A fitted model's guesses for materials that may not exist (not first-principles results).

ML-DFT (r2SCAN) run on Ag3Cd gate on HfSiO4 (remark: a learned potential made the glass; this method failed a lab check) finished: effective gate work function φm,eff = 4.11 eV